| Compound | Symmetry | System | Theory | me* [m_0] |
|---|---|---|---|---|
| LiMg3FeO6 | R-3c, rhombohedral | - | ML-r2SCAN+U | 3.7 |
| K2LaYS4 | P2/m | - | ML-r2SCAN+rVV10 | 0.65 |
| MnGaBrCl4 | C2/m | - | ML-r2SCAN+U+rVV10 | 0.61 |
| ordered Cs2Al0.5Ga0.5F5 | P4/mmm, tetragonal | - | ML-DFT-r2SCAN | 0.54 |
| LaSrAuS3 | P21/c | - | ML-r2SCAN+rVV10 | 0.63 |
| K2Ca2SbP | P4mm | - | ML-r2SCAN+rVV10 | 0.39 |
| ReRu2Br4Cl8 | P21, monoclinic | - | ML-r2SCAN+rVV10 | 17.4 |
| C4H12N4O7Ca | P-1, triclinic | - | ML-r2SCAN+rVV10 | 11.7 |
| BaTiGe2O6 | P3221, trigonal | - | ML-r2SCAN+U | 2.39 |
| Be2GeO4 | Pmn21, orthorhombic | - | ML-DFT-r2SCAN | 0.49 |
| RbZn(BH4)Cl2 | P1 | - | ML-DFT-r2SCAN | 0.69 |
| Mg3Zr2In14Bi4O34 | Cm, monoclinic | - | ML-DFT-r2SCAN | 0.67 |
| NH4KSeO4 | Pna21, orthorhombic | - | ML-DFT-r2SCAN | 0.62 |
| ScSnSbO6 | P-4, tetragonal | - | ML-DFT-r2SCAN | 0.39 |
| ZnIn2As2Br2 | Pmn21, orthorhombic | - | ML-r2SCAN, without spin-orbit coupling | 0.143 |
| PbAlSbO6 | P-31c, trigonal | carriers: electrons | ML-HSE06 with spin-orbit coupling where it matters, over all directions | 0.252 |